diamond(111) covered by YIr was studied in ML-r²SCAN with HSE06 band edges (remark: this method failed a lab check), where its electron barrier equals 4.18 eV. Within ML-r²SCAN with HSE06 band edges, Ge(111) covered by Nb3Sn (remark: this method failed a lab check) is found to have an electron barrier of 0.51 eV. Within ML-r²SCAN with HSE06 band edges, SiGe(001) covered by YTe (remark: this method failed a lab check) is found to have an electron barrier of 0.54 eV. PtCoO2 on GaAs(001) was studied in ML-r²SCAN with HSE06 band edges (remark: this method failed a lab check), where its electron barrier equals 0.75 eV. Within ML-r²SCAN with HSE06 band edges, CdSe(10-10) covered by Lu3Si5 (remark: this method failed a lab check) is found to have an electron barrier of -0.35 eV. Within ML-r²SCAN with HSE06 band edges, β-Ga2O3(100) covered by Ta (remark: this method failed a lab check) is found to have an electron barrier of 0.22 eV. Within ML-r²SCAN with HSE06 band edges, AlGaSb2(110) covered by TaCr2 (remark: this method failed a lab check) is found to have an electron barrier of 0.40 eV. Within ML-r²SCAN with HSE06 band edges, AlN(000-1) covered by AuCu3 (remark: this method failed a lab check) is found to have an electron barrier of 3.85 eV. Si(110) covered by CaAg, with Ga segregation was studied in ML-r²SCAN with HSE06 band edges (remark: this method failed a lab check), where its electron barrier equals 0.61 eV. Within ML-r²SCAN with HSE06 band edges, ScPd2Ga on 3C-SiC(110) (remark: this method failed a lab check) is found to have an electron barrier of 0.68 eV. Cd2SeTe(001) covered by CaMg2 was studied in ML-r²SCAN with HSE06 band edges (remark: this method failed a lab check), where its electron barrier equals -0.41 eV. 3C-SiC(110) covered by Mg2Er was studied in ML-r²SCAN with HSE06 band edges (remark: this method failed a lab check; 4f levels left out), where its electron barrier equals 0.62 eV. Si(001) covered by NiZn, with F segregation was studied in ML-r²SCAN with HSE06 band edges (remark: this method failed a lab check), where its electron barrier equals 0.53 eV. GaSb(001) covered by Pt3Ga was studied in ML-r²SCAN with HSE06 band edges (remark: this method failed a lab check), where its electron barrier equals 0.45 eV. Within ML-r²SCAN with HSE06 band edges, C49-TiSi2 on AlGaN2(0001) (remark: this method failed a lab check) is found to have an electron barrier of 1.27 eV. Within ML-r²SCAN with HSE06 band edges, Si(111) covered by YIn3, with Ge segregation (remark: this method failed a lab check) is found to have an electron barrier of 0.30 eV. Within ML-r²SCAN with HSE06 band edges, Cd2SeTe(001) covered by Mo3Ge (remark: this method failed a lab check) is found to have an electron barrier of 0.08 eV. Within ML-r²SCAN with HSE06 band edges, MoN on ZnSe(001) (remark: this method failed a lab check) is found to have an electron barrier of 1.32 eV. Within ML-r²SCAN with HSE06 band edges, AlGaSb2(001) covered by PtBi2 (remark: this method failed a lab check) is found to have an electron barrier of 0.58 eV. HfH2 on BAs(001) was studied in ML-r²SCAN with HSE06 band edges (remark: this method failed a lab check), where its electron barrier equals 1.11 eV. Within ML-r²SCAN with HSE06 band edges, Ge(001) covered by Cr (remark: this method failed a lab check) is found to have an electron barrier of 0.56 eV. Within ML-r²SCAN with HSE06 band edges, TaIr3 on BAs(110) (remark: this method failed a lab check) is found to have an electron barrier of 1.42 eV. Within ML-r²SCAN with HSE06 band edges, Si(111) covered by TiZn3 (remark: this method failed a lab check) is found to have an electron barrier of 0.34 eV. Within ML-r²SCAN with HSE06 band edges, c-BN(001) covered by LaRh2 (remark: this method failed a lab check) is found to have an electron barrier of 3.88 eV. Within ML-r²SCAN with HSE06 band edges, Lu on ZnO(0001) (remark: this method failed a lab check) is found to have an electron barrier of 0.14 eV. Within ML-r²SCAN with HSE06 band edges, 4H-SiC(000-1) covered by CuS2 (remark: this method failed a lab check) is found to have an electron barrier of 1.38 eV. 6H-SiC(0001) covered by HfAl3 was studied in ML-r²SCAN with HSE06 band edges (remark: this method failed a lab check), where its electron barrier equals 0.91 eV. ZrNi2Ga on AlGaN2(10-10) was studied in ML-r²SCAN with HSE06 band edges (remark: this method failed a lab check), where its electron barrier equals 1.76 eV. H-terminated diamond(111) covered by MgY was studied in ML-r²SCAN with HSE06 band edges (remark: this method failed a lab check), where its electron barrier equals 4.20 eV. Within ML-r²SCAN with HSE06 band edges, ZnO(10-10) covered by ErSi (remark: this method failed a lab check; 4f levels left out) is found to have an electron barrier of -0.31 eV. diamond(111) covered by YRh was studied in ML-r²SCAN with HSE06 band edges (remark: this method failed a lab check), where its electron barrier equals 4.14 eV. Within ML-r²SCAN with HSE06 band edges, TiAl3 on Ge(001) (remark: this method failed a lab check) is found to have an electron barrier of 0.43 eV.